Machine-learning estimates, not calculations

## 4H-SiC, 1NN complex of P at a site normally held by Si with Te substituting for Si
estimated HSE06 results
remark: shallow levels aren't counted
E(+3/+2) − E_VBM: 1.7 eV

## monoclinic HfO2, complex of an extra Li atom between lattice sites and the O_i defect at nearest-neighbour separation
ML-predicted HSE06 results
remark: shallow levels aren't counted
location of ε(+1/-1) above the valence band edge: 2.12 eV